Machine-learning estimates, not calculations

ML-estimated HSE06 run on α-Al2O3, (B_Al + Ca_Al) complex finished: binding energy (positive if they attract) (between neutral defects) = 1.07 eV
ML-estimated HSE06 run on diamond cubic Si in Fd-3m, interstitial H next to interstitial vanadium (V, which isn't a vacancy) finished: binding energy (positive if they attract) (H_i(0) + vanadium_i(+1) → H_i–vanadium_i(+1)) = 1.86 eV
ML-HSE06 run on diamond (C), (O_C + Fe_i) complex finished: binding energy (positive if they attract) (O_C(-1) + Fe_i(0) → O_C–Fe_i(-1)) = 4.92 eV
ML-estimated HSE06 run on monoclinic InGaZnO4 in P2/m, No. 10, (Mn_Zn + F_i) complex, an ordered alloy finished: binding energy (positive if they attract) (Mn_Zn(0) + F_i(-1) → Mn_Zn–F_i(-1)) = 0.17 eV
ML-estimated HSE06 run on alpha-quartz SiO2 in P3221, N on O's site next to O on Si's site finished: binding energy (positive if they attract) (Fermi level at the conduction band's bottom) = -0.46 eV
surrogate HSE06 run on rutile SnO2 in P4_2/mnm, No. 136, (Hf_Sn + Fe_i) complex finished: binding energy (positive if they attract) (between neutral defects) = 0.18 eV
surrogate HSE06 run on wurtzite ZnO, (Al_Zn + Nb_Zn) complex finished: binding energy (positive if they attract) (Al_Zn(+1) + Nb_Zn(+1) → Al_Zn–Nb_Zn(+2)) = -0.5 eV
ML-estimated HSE06 run on monoclinic HfO2, (Ba_Hf + Co_i) complex finished: binding energy (positive if they attract) (Ba_Hf(-2) + Co_i(+2) → Ba_Hf–Co_i(0)) = 1.31 eV